crystal  space group  system  method  remark  result
SrTi4O9  Pmmn  (011) surface, from the bulk band edges  ML-HSE06  -  ionisation energy 7.6 eV
single-layer WSSe (S side down) supported on Pd(100)  -  -  ML-r²SCAN+rVV10 with HSE06 band edges  this method failed a lab check  ΦBn 0.9 eV
RhCd9Al2  P4/mmm, tetragonal  neutral Cd monovacancy, Cd-rich  ML-r2SCAN  -  E_form 0.1 eV
ScZr30Hf18Si5  R-3m, rhombohedral  -  ML-r2SCAN  -  shear modulus 56 GPa